formula  symmetry  case  functional  ΔE$_f$ [eV]
Cu1 S4 Y5  I4/m  neutral S vacancy, S-rich limit  ML-DFT (r2SCAN)  5.04
Ba4 Nb2 O9  P6$_3$/m  neutral O vacancy, O-rich limit  ML-DFT (r2SCAN)  5.75
Cd1 O4 Zn3  Pmn2$_1$  neutral O vacancy, O-rich limit  ML-hybrid DFT (HSE06)  3.17
Hg7 Mg7 Mn2 Te16  P1  neutral Te vacancy, Te-rich limit  ML-r2SCAN+rVV10  1.97
Ag6 Au1 Te4  Cm  neutral Te vacancy, Te-rich limit  ML-r2SCAN+rVV10  0.99
Ac3Ge2Pt4N11O4  P3m1  neutral N vacancy, N-rich  ML-DFT (r2SCAN)  0.64
SrBe2N2  P-3m1  neutral N vacancy, N-rich  ML-DFT (r2SCAN)  4.12
Au6 Ga1 La1 Rh1 Zr6  P$\bar{6}$m2  neutral Au vacancy, Au-rich limit  ML-DFT (PBEsol)  2.28
YLaPd  P-62m  neutral Pd vacancy, Pd-rich  ML-DFT (r2SCAN)  2.22
Ba3 O7 Pd2  I4/mmm  neutral O vacancy, O-rich limit  ML-DFT (r2SCAN)  0.52
Al1 Hf2 O7 Y1  Imma  neutral Y vacancy, Y-rich limit  ML-DFT (r2SCAN)  12.92
Er3 N4 Ni1  Immm  neutral Er vacancy, Er-rich limit  ML-DFT (r2SCAN)  8.35